Approximate values from a learned model for known or invented materials (not simulated directly).

According to ML-r2SCAN, a Sc₇K₉HBrO₁₅(001) slab (space group Cc) has a surface energy γ of 0.46 J/m^2.

According to ML-r2SCAN, a-SiO₂–Y₂O₃–Al₂O₃ (67.5 mol% SiO₂, 22.5 mol% Y₂O₃, 9.9 mol% Al₂O₃) (remark: a learned potential made the glass) has an energy of formation per atom of -3.26 eV per atom.

At the ML-r2SCAN+rVV10 with HSE06 band edges level, 1L-PtSe₂ in contact with CuZn(110) (remark: this method failed a lab check) shows an n-type Schottky barrier of 0.89 eV.

According to ML-r2SCAN+rVV10 with HSE06 band edges, Pnma YCuS2(100) on I-4 ZnIn2Te4(001), fit 3 has a valence band offset of YCuS₂ with respect to ZnIn₂Te₄ of -0.93 eV.

According to ML-RPBE, a GaAc₃O(111) slab (space group Pm3̄m) has an E_ads(N) from RPBE of -1.80 eV.

According to ML-r2SCAN, a-SiO₂–Ta₂O₅–Y₂O₃ (81.7 mol% SiO₂, 9.5 mol% Ta₂O₅, 8.9 mol% Y₂O₃) (remark: a learned potential made the glass) has an energy of formation per atom of -3.04 eV per atom.

According to ML-r2SCAN, an AlPdAc(110) slab (space group P2₁3) has a meta-GGA (r2SCAN) adsorption energy for *N of -1.68 eV.

According to ML-r2SCAN, Si3Mg on amorphous SiO2 (remark: a learned potential made the glass) has an unrelaxed work of separation of 1.29 J/m^2.

At the ML-r2SCAN+rVV10 level, BL PbAs₂S₄ (remark: this method failed a lab check) shows a work of adhesion (Wad) of 0.296 J/m^2.

According to ML-r2SCAN, Rh₂Fe₃F₁₅ (space group P4/nmm) (at 300 K) has a lattice contribution to thermal conductivity in the isotopically pure limit of 4.0 W m-1 K-1.

According to ML-HSE06, nitrogen on the oxygen site (N_O) in FeZnON (space group Pmc2₁) (remark: further charges may be stable) has a transition level ε(0/1-) measured from the VBM of 0.69 eV.

At the ML-r2SCAN level, Cu₅Si₂Bi₃Te₃S₄ (space group Pmm2) shows an intrinsic resistivity at 300 K of 61 μΩ cm.

According to ML-r2SCAN, tribarium silicate (space group P4̄3m) has a static k value of 16.6.

At the ML-r2SCAN+rVV10 level, a VMgBaF₆(100) slab (space group Pbcn) (from the bulk band edges) shows an ionization potential of 3.25 eV.

According to ML-r2SCAN+U, V₂Si₂O₇ (space group Fd3̄m) has a valence-band hole effective mass of 5.4 m_e.

According to ML-r2SCAN+rVV10 with HSE06 band edges, orthorhombic Sr₂Nb₂O₇(010) covered by cubic PtSn₂(111) (remark: this method failed a lab check) has an n-type Schottky barrier of 0.19 eV.

At the ML-HSE06 level, nitrogen on the gallium site (N_Ga) in AlGaN₂ (space group P4̄m2) (remark: further charges may be stable) shows a transition level ε(1+/0) measured from the VBM of 2.12 eV.

At the ML-r2SCAN level, Co₆₆Fe₁₈P₁₆ metallic glass (at.%) (remark: a learned potential made the glass; the modulus is about 15% above a fully relaxed glass's) shows a Young's modulus E of 159 GPa.

According to ML-r2SCAN+rVV10, a cubic NiAl(110)/cubic NaBr(100) junction (remark: this method failed a lab check) has an ideal work of separation (W_sep) of 0.28 J/m^2.

According to ML-r2SCAN+rVV10, a-In₂O₃–MgO–ZnO (62.6 mol% In₂O₃, 32.5 mol% MgO, 4.9 mol% ZnO) (remark: a learned potential made the glass) has a dens. of 6.30 g cm⁻³.

At the ML-r2SCAN level, Sr on AlGaN2(000-1) shows a specific interface energy γi of 0.56 J/m^2.

According to ML-r2SCAN+U, CdNi3As2P2O14 (space group R-3m) (remark: without LO-TO splitting) has an ω_max(Γ) of 1097 cm⁻¹.

According to ML-r2SCAN+rVV10, a-MgO–TeO₂–Nb₂O₅ (52.8 mol% MgO, 43.5 mol% TeO₂, 3.6 mol% Nb₂O₅) (remark: a learned potential made the glass) has a Young's modulus E of 72 GPa.

At the ML-r2SCAN level, AlGa₂Zr₂ (space group Fdd2) shows a ΔHf of -0.67 eV per atom.